Surrogate-model predictions

When silicon-vacancy-assisted migration of silicon-site fluorine in 3C-SiC (#216) (charge state +1) is calculated with ML-predicted r²SCAN, the migration barrier is 7.09 eV.
When Ti on Ga's site next to interstitial K in zinc-blende GaP (F-43m) is calculated with estimated HSE (remark: shallow levels aren't counted), the transition level ε(1+/2+) measured from the VBM is 0.62 eV.
When the Cu_i-F_i complex in monoclinic HfO2 (#14) is calculated with ML-HSE (remark: shallow levels aren't counted), the transition level ε(2−/0) measured down from the CBM is 0.63 eV.
We ran surrogate HSE on the P_O-F_i complex in low quartz (SiO2) and found that its association energy (P_O (q = +3) + F_i (q = +1) → (P_O-F_i) (q = +4), isolated defects minus complex) is 3.98 eV.